Q: What does ML-r²SCAN+rVV10 give for t-HfO2(100) on tetragonal Ca3BN3(110) (remark: this method failed a lab check)?
A: The work of separation is 2.00 J/m2.

Task: estimate the ML-r²SCAN+rVV10 result for cubic ScAs(100) on tetragonal Ca4As2O(001), fit 2 (remark: this method failed a lab check).
Answer: work of separation 0.80 J/m2

Q: What does ML-r²SCAN+rVV10 give for rhombohedral Ni3C(10-14) on cubic CaF2(110) (remark: this method failed a lab check)?
A: The work of separation is 0.98 J/m2.

Task: estimate the ML-r²SCAN+rVV10 result for trigonal GeO2(10-11) on hexagonal BN(0001) (remark: this method failed a lab check).
Answer: work of separation 0.32 J/m2

Task: estimate the ML-r²SCAN+rVV10 result for tetragonal Nb5Te4(100) on rhombohedral Al2O3(0001) (remark: this method failed a lab check).
Answer: work of separation 0.35 J/m2

Task: estimate the ML-r²SCAN+rVV10 result for I-4 Cu2ZnSnS4(100) on P-43m Cu3NbS4(110) (remark: this method failed a lab check).
Answer: work of separation 0.80 J/m2

Q: What does ML-r²SCAN+rVV10 give for tetragonal BaTe2(100) on scheelite-type CaWO4(001), fit 2 (remark: this method failed a lab check)?
A: The work of separation is 0.50 J/m2.

Task: estimate the ML-r²SCAN+rVV10 result for cubic YN(100) on tetragonal Bi2O2Se(103) (remark: this method failed a lab check).
Answer: work of separation 1.08 J/m2

Q: What does ML-r²SCAN+rVV10 give for cubic SrF2(111) on spinel MgSc2S4(110) (remark: this method failed a lab check)?
A: The work of separation is 0.67 J/m2.

Task: estimate the ML-r²SCAN+rVV10 result for monoclinic Pt3Si(11-1) on orthorhombic Si2N2O(100) (remark: this method failed a lab check).
Answer: work of separation 2.73 J/m2

Q: What does ML-r²SCAN+rVV10 give for tetragonal MoSi2(001) on orthorhombic Nb5B6(010) (remark: this method failed a lab check)?
A: The work of separation is 4.93 J/m2.

Task: estimate the ML-r²SCAN+rVV10 result for P42/mnm RuO2(100) on C2/m NbAs2(10-1), fit 3 (remark: this method failed a lab check).
Answer: work of separation 1.42 J/m2

Q: What does ML-r²SCAN+rVV10 give for monoclinic ScAl3N4(010) [wurtzite (11-20)] on cubic PrH2(111) (remark: this method failed a lab check)?
A: The work of separation is 1.55 J/m2.

Task: estimate the ML-r²SCAN+rVV10 result for orthorhombic PtSi(101) on orthorhombic Sr2Ta2O7(010) (remark: this method failed a lab check).
Answer: work of separation 0.81 J/m2

Task: estimate the ML-r²SCAN+rVV10 result for hexagonal NbSe2(0001) on monoclinic Al2O3(100) (remark: this method failed a lab check).
Answer: work of separation 0.35 J/m2

Q: What does ML-r²SCAN+rVV10 give for cubic VN(100) on orthorhombic Np(010) (remark: this method failed a lab check)?
A: The work of separation is 3.03 J/m2.